Predictions of a model fitted to DFT (not simulated directly).

ML-r2SCAN+rVV10 gives SnCl4·2H2O [Pbcn] a conduction-band density-of-states effective mass of 0.63 m_0. ML-DFT (r2SCAN) gives La$_{3}$Cu$_{2}$Ga$_{7}$ [R$\bar{3}$m] an optical reflectivity R at 633 nm of 63.1 %.